Compound; Functional; Remark; E-modulus [GPa]
melt-quenched amorphous 69.3GeO2–30.7In2O3 (mol%); ML-r²SCAN+rVV10; a learned potential made the glass; 88
amorphous Nb95Ca5 oxide; ML-r²SCAN+rVV10; a learned potential made the glass; 64